Task: estimate the ML-r2SCAN+SOC result for ThZrLi4O6 (space group C2).
Answer: conduction spin splitting 0.0 meV

Q: What does ML-r2SCAN+SOC give for ordered Ba0.5Ca0.5Te (space group P4/mmm)?
A: The conduction spin splitting is 0.0 meV.

Task: estimate the ML-r2SCAN+SOC result for V2K4O5S2 (space group C2/m).
Answer: conduction spin splitting 0.0 meV

Q: What does ML-r2SCAN+SOC give for lead fluoride (space group Pnma)?
A: The conduction spin splitting is 0.0 meV.

Q: What does ML-r2SCAN+SOC give for C7H11N3O4 (space group P21)?
A: The conduction spin splitting is 0.0 meV.

Q: What does ML-r2SCAN+SOC give for B15H11BrF3CsO2S (space group P21)?
A: The conduction spin splitting is 0.0 meV.

Task: estimate the ML-r2SCAN+SOC result for CaPtAl2O6 (space group R-3).
Answer: conduction spin splitting 0.0 meV

Q: What does ML-r2SCAN+SOC give for ZnPF5 (space group C2/c)?
A: The conduction spin splitting is 0.0 meV.